Approximate values: calculated results with some random noise added.

Modelling the complex formed by interstitial oxygen and silicon substituting for gallium (O_i–Si_Ga) in β-gallium sesquioxide with approximate HSE06, one finds that the metastable (-/0) charge transition level below the CBM is 1.70 eV.
For sodium substituting for calcium (Na_Ca) in fluorite calcium difluoride, approximate PBE0 gives the (-/0) charge transition level above the VBM as 1.5 eV.
According to approximate HSE06, the (2-/2+) charge transition level above the VBM for Al on Hf's site next to N on O's site in monoclinic HfO2 (P21/c) equals about 2.71 eV.
The shift of the VBO and CBO (AlAs − GaAs) for P_As at the AlAs/GaAs(001) interface (0.78×10¹⁴ per cm²), according to approximate r²SCAN, is about 0.00 eV.
The approximate HSE06 + SOC result for the change in electron Schottky barrier height of Se_Si in the film at the a-Ti0.50Si0.50/Si interface (wide sample 10, site 8, coordination: 5 Ti, 4 Si) is 0.0 eV.
Within the approximate r²SCAN approximation, the interfacial segregation energy relative to bulk Si0.5Ge0.5 for P in place of Ge or Si at the interface of Si0.5Ge0.5 on Si(110) (0.6×10¹⁴ per cm²) (remark: the alloy is an ordered stand-in) takes the value about 0.0 eV.
Density functional theory with approximate r2SCAN (Ansatz, on a learned potential's structure, grain ang: 18, mesh ang: 32, relaxed ang: 11) puts the segregation energy per point defect for a Σ3(111) Mo GB with S inserted in cavity 1 at -2.0 eV.
Our approximate r²SCAN estimate of the interfacial segregation energy relative to bulk In0.25Ga0.75N for F_i at the In0.25Ga0.75N/GaN(0001) heterointerface (0.95×10¹⁴ per cm²) is 0.01 eV.
In the case of Cu as an interstitial at the interface of Al0.5Ga0.5As on GaAs(001) (0.78×10¹⁴ per cm²), the interfacial segregation energy relative to bulk GaAs from approximate r²SCAN is -0.15 eV.
Here the electron Schottky barrier for LaH2 on a ZnO(000-1) substrate (remark: this method failed its lab check) is given by approximate r2SCAN with HSE06 band edges as -0.18 eV.
